A fitted model's guesses.

SnSeS3 (Pnma) was studied in ML-r2SCAN+rVV10, where its specific heat c_v at 298 K equals 0.390 J/g·K.
Within ML-r²SCAN, monoclinic Ir2HN2F (C2/m, no. 12) is found to have a plasmonic quality factor −ε_1/ε_2 at 633 nm of 0.03.
monoclinic Sn3AgCa2 (Cm, no. 8) was studied in ML-r²SCAN, where its imaginary part of the dielectric constant due to interband transitions at 1.5 eV equals 25.3.
Within ML-r²SCAN, melt-quenched amorphous iron-lanthanum (78 at.% Fe and 22 at.% La) (remark: a learned potential made the glass) is found to have a bond length (mean) of 2.872 Å.
tetragonal Ni2ErGe2 (I4/mmm, no. 139) was studied in ML-r²SCAN, where its Poisson coefficient equals 0.324.
Within ML-r²SCAN, tetragonal W4Sn3 (I4/mmm, no. 139) is found to have an average acoustic velocity of 2.55 km/s.
A K-on-Ba substitution in orthorhombic CuYBaSe3 (Cmcm, no. 63) was studied in ML-HSE (remark: further charges may be stable), where its (0/-) thermodynamic transition level below the conduction band edge equals 1.76 eV.
Within ML-r²SCAN, orthorhombic GeP5PdPtAu (Pmc2_1, no. 26) is found to have a second-order elastic constant C33 of 250 GPa.
tetragonal Ba4Co4La (I4_1/acd, no. 142) was studied in ML-r²SCAN, where its unscreened free-carrier plasma energy ħω_p equals 1.63 eV.
monoclinic ScO2 (C2/m, no. 12) was studied in ML-r2SCAN and HSE06, where its real part of the refractive index equals 2.02.
Within ML-r2SCAN+rVV10, tetragonal PuCeSe4 (P4/mmm, no. 123) is found to have an imaginary part of the dielectric constant due to interband transitions at 1.25 eV of 11.9.
Within ML-r²SCAN, tetragonal Al5Zr4Y (P4/mmm, no. 123) is found to have an unscreened free-carrier plasma energy ħω_p of 4.18 eV.
cubic SnCo4MgO8 (Pa-3, no. 205) was studied in ML-r2SCAN+U and HSE06, where its electronic dipole polarizability equals 19.9 Å³ per formula unit.
Within ML-r²SCAN, trigonal Al3Ag2Pd (P-3m1, no. 164) is found to have a lowest plasmon excitation energy of 15.0 eV.
Within ML-r²SCAN, tetragonal CuCo2Ge (I4/mmm, no. 139) is found to have a lightness (L*) of 78.6.
tetragonal LaDyP2Ru2 (P-42m, no. 111) was studied in ML-r²SCAN, where its second-order elastic constant C12 equals 105 GPa.
monoclinic Au2RhPtSc3S12 (C2/m, no. 12) was studied in ML-r2SCAN+rVV10, where its ∂E_g/∂p equals -33 meV/GPa.
orthorhombic Hg2ZnMg7Se10 (I2_12_12_1, no. 24) was studied in ML-r2SCAN+rVV10, where its predicted direct band gap equals 1.80 eV.
Within ML-r2SCAN shifted to the HSE06 gap, tetragonal Ba5OTe4 (I-4m2, no. 119) is found to have a photon energy at which the direct absorption coefficient reaches 1 μm⁻¹ of 2.61 eV.
Within ML-r2SCAN+rVV10 with HSE06 band edges, a F-on-S substitution in orthorhombic Lu2SeS2 (Pbcn, no. 60) (at the allowed chemical potentials that minimize its formation energy) (remark: further charges may be stable) is found to have a formation energy (charge 0, Fermi level at VBM) of 1.64 eV.
Within ML-r²SCAN, cubic SnRh4As12 (Im-3, no. 204) is found to have a predicted electronic band gap E_g with SOC included of 0.00 eV.
Within ML-r²SCAN, tetragonal ZnNiSrSi2 (I-4m2, no. 119) is found to have a lowest plasmon excitation energy of 14.7 eV.
Within ML-r2SCAN+rVV10, monoclinic SnY6Si2Te3 (C2/m, no. 12) is found to have an average acoustic velocity of 3.02 km/s.
Mg3MoN4 (P321) was studied in ML-r2SCANh, where its predicted electronic band gap E_g with SOC included equals 3.23 eV.
Within ML-r²SCAN, hexagonal Sn3AuY3 (P-6m2, no. 187) is found to have an imaginary part of the dielectric constant due to interband transitions at 1.5 eV of 20.9.
NiGeRuO5 (Pnma) was studied in ML-r2SCAN+U shifted to the HSE06 gap, where its birefringence (λ = 589 nm) equals 0.39.
Within ML-r²SCAN, monoclinic Mg5Ca6Sr4Ba3 (C2/c, no. 15) is found to have a fraction of daylight transmitted by a 10-nm-thick film of 58.7 %.
Within ML-r²SCAN, La4NS3 (Cmmm) is found to have a ρ_0 × λ of 21.5 ×10⁻¹⁶ Ω m².
A neutral vacant Y site in tetragonal Pd9Y7 (I4/mmm, no. 139) (Y-rich regime) was studied in ML-r²SCAN, where its change in total magnetic moment equals 0.00 μB.
Within ML-r²SCAN, tetragonal WRh4Cu2Fe14Al9 (P4/mmm, no. 123) is found to have an imaginary part of the dielectric constant due to interband transitions at 0.5 eV of 72.
tetragonal ZrAu2B2 (I4/mmm, no. 139) was studied in ML-r²SCAN, where its imaginary part of the dielectric constant due to interband transitions at 1 eV equals 28.2.
tetragonal Ba4Hg14Ge3Pd3 (I4_1/a, no. 88) was studied in ML-r²SCAN, where its average acoustic velocity equals 1.33 km/s.